single-layer MoS₂ contacted by CoSi₂ (110) by ML-r2SCAN+rVV10 -> unrelaxed work of separation 0.66 J/m²
single-layer PbI₂ contacted by Re (0001) by ML-r2SCAN+rVV10 -> unrelaxed work of separation 0.68 J/m²